# Properties predicted by machine learning (not first-principles results)

With ML-r2SCAN, we obtain for B4SbBr5F (space group P3m1) a formation energy per atom of -0.57 eV per atom.